Neural-network predictions (not calculations)

When Ga3Sn (C2221) is calculated with ML-DFT (r2SCAN), the average linear thermal expansivity at T = 300 K is 20.6 10⁻⁶/K. When Ti4Nb4Ru (Fmmm) is calculated with ML-r2SCAN, quasi-harmonic to first order, the average linear CTE at 300 K (r2SCAN) is 7.6 10⁻⁶/K. When Ba4Ta6S5 (P-4m2) is calculated with ML-r2SCAN+rVV10, the average linear thermal expansivity at T = 300 K is 9.3 10⁻⁶/K. When Sr3Al8F21 (Pbam) is calculated with ML-DFT (r2SCAN), the average linear thermal expansivity at T = 300 K is 14.6 10⁻⁶/K.